{"formula": "Hf3Zr10SiO28", "sg": "P-1", "xc": "ML-r²SCAN", "hole effective mass m_h* [m0]": 4.5}
{"formula": "C13H15TaO2", "sg": "P-1", "xc": "ML-r2SCAN+rVV10", "hole effective mass m_h* [m0]": 9.8}
{"formula": "BaLiAuF6", "sg": "C2", "xc": "ML-r²SCAN", "hole effective mass m_h* [m0]": 17.2}
{"formula": "K2TlLaI6", "sg": "R3", "xc": "ML-r2SCAN+rVV10", "hole effective mass m_h* [m0]": 2.85}
{"formula": "Rb2NaGaAs2", "sg": "Ibam", "xc": "ML-r2SCAN+rVV10", "hole effective mass m_h* [m0]": 1.28}
{"formula": "Cs6BrI5", "sg": "C2/m", "xc": "ML-r2SCAN+rVV10", "hole effective mass m_h* [m0]": 4.3}
{"formula": "CuNi2AsO6", "sg": "R3", "xc": "ML-r2SCAN+U", "hole effective mass m_h* [m0]": 6.9}
{"formula": "Cs2Ni2OS2", "sg": "C2/m", "xc": "ML-r²SCAN", "hole effective mass m_h* [m0]": 4.3}
{"formula": "MgInSiN3", "sg": "P42nm", "xc": "ML-r²SCAN", "hole effective mass m_h* [m0]": 1.27}
{"formula": "GdH20C15N5O9", "sg": "C2221", "xc": "ML-r2SCAN+rVV10", "hole effective mass m_h* [m0]": 5.2}
{"formula": "LaCuScFeO6", "sg": "Pc", "xc": "ML-r2SCAN+U", "hole effective mass m_h* [m0]": 1.58}
{"formula": "Ni3(C4O4)2(OH)2", "sg": "C2/m", "xc": "ML-r2SCAN+rVV10", "hole effective mass m_h* [m0]": 4.2}
{"formula": "Sr3CaIrO6", "sg": "P21/c", "xc": "ML-r²SCAN", "hole effective mass m_h* [m0]": 3.23}
{"formula": "RbZnF4", "sg": "C2/c", "xc": "ML-r²SCAN", "hole effective mass m_h* [m0]": 3.7}
{"formula": "CuFe(CO3)2", "sg": "Cmc21", "xc": "ML-r2SCAN+U", "hole effective mass m_h* [m0]": 9.8}
{"formula": "CoAlF5", "sg": "C2/m", "xc": "ML-r2SCAN+U", "hole effective mass m_h* [m0]": 30.4}
{"formula": "C16H16ClMnN2O3", "sg": "P21", "xc": "ML-r2SCAN+rVV10", "hole effective mass m_h* [m0]": 25.9}
{"formula": "RaNd2CoSe5", "sg": "I4/mcm", "xc": "ML-r²SCAN", "hole effective mass m_h* [m0]": 1.11}
{"formula": "CrZr3N6", "sg": "P-1", "xc": "ML-r²SCAN", "hole effective mass m_h* [m0]": 1.46}
{"formula": "Rb4Ta3NbO12", "sg": "R-3", "xc": "ML-r²SCAN", "hole effective mass m_h* [m0]": 6.8}
{"formula": "Nd2B8O15", "sg": "P2/c", "xc": "ML-r²SCAN", "hole effective mass m_h* [m0]": 6.4}
{"formula": "Tl3CeY2S6", "sg": "C2/m", "xc": "ML-r2SCAN+rVV10", "hole effective mass m_h* [m0]": 35}
{"formula": "Y2ScNb3Co6Sb6", "sg": "Pmn21", "xc": "ML-r²SCAN", "hole effective mass m_h* [m0]": 2.31}
{"formula": "Ca4PbS5", "sg": "C2/m", "xc": "ML-r²SCAN", "hole effective mass m_h* [m0]": 1.18}